Surrogate-model predictions

formula  method  remark  work of separation [J/m²]
FeP2(001) (Pnnm)/ScPO4(110) (I41/amd) interface  ML-r2SCAN+rVV10  -  0.72
HoHg(100) (Pm-3m)/Zr3AlN(010) (Cmcm) interface  ML-r2SCAN+rVV10  -  3.19
TbMg(111) (Pm-3m)/Rh2P(111) (Fm-3m) interface  ML-r2SCAN+rVV10  -  3.18
MgB4(001) (Pnma)/GeS(100) (Pnma) interface  ML-r2SCAN+rVV10  -  1.3
ThRh3(110) (Pm-3m)/TaRu(111) (P4/mmm) interface  ML-r2SCAN+rVV10  -  5.95
Au(110) (Fm-3m)/YOF(0001) (R-3m) interface  ML-r2SCAN+rVV10  this method failed a lab check: work of separation  0.47
Ni3Sn4(001) (C2/m)/TbMg(100) (Pm-3m) interface  ML-r2SCAN+rVV10  -  2.78
P63/mmc TiSe(10-10) on R-3m Sr3V2O8(0001)  ML-r2SCAN+rVV10  this method failed a lab check: work of separation  0.26
GdSb(100) (Fm-3m)/BaAl2Te4(100) (P4/nbm) interface  ML-r2SCAN+rVV10  this method failed a lab check: work of separation  0.44
NbGe2(0001) (P6222)/Bi2GeTe4(0001) (R-3m) interface  ML-r2SCAN+rVV10  this method failed a lab check: work of separation  0.96
RhSi(100) (P213)/Tm(10-11) (P63/mmc) interface  ML-r2SCAN+rVV10  -  3.7
ZrC(100) (Fm-3m)/LuPd(110) (Pm-3m) interface  ML-r2SCAN+rVV10  -  2.35
Rb2HgO2(110) (I4/mmm)/HfSe3(001) (P21/m) interface  ML-r2SCAN+rVV10  -  0.26
Fm-3m AcH2(111) on Fm-3m La(100)  ML-r2SCAN+rVV10  -  1.48
Ta3B2(110) (P4/mbm)/Ti5Al2C3(0001) (R-3m) interface  ML-r2SCAN+rVV10  -  4.93
SmRh(111) (Pm-3m)/Na(100) (Im-3m) interface  ML-r2SCAN+rVV10  -  1.36